# Surrogate-model predictions for known or invented materials (not first-principles results)

Crystal  Symmetry  Case  Theory  Result
Ge2La13Ni7  Pnnm, #58  -  ML-r2SCAN  T_Debye 174 K
Fm-3m SrO(100) on P63mc ZnO(11-20)  -  -  ML-r2SCAN+rVV10  interface dipole potential step ΔV -2.27 eV
Ag3Cl8Mn  C2/m, #12  -  ML-r2SCAN+rVV10  magnetic moment per atom 0.045 μ_B/atom
BaSr2Te3  Immm, #71  -  ML-r2SCAN+rVV10  predicted band-gap deformation potential dE_g/d ln V 2.36 eV
MnO6SnZr  P42nm, #102  at 300 K  ML-r2SCAN+U  lattice thermal conductivity κ_L for 100 nm grains 8.4 W m-1 K-1
As2Au  P21/m, #11  -  ML-r2SCAN+rVV10  elastic constant C12 41 GPa
ordered Ga0.75In0.25Rh  R-3m, #166  -  ML-r2SCAN  atomization energy per atom 4.70 eV per atom
Co2PdY2  C2/m, #12  -  ML-r2SCAN  resistivity–mean free path product along the best axis 25.6 ×10⁻¹⁶ Ω m²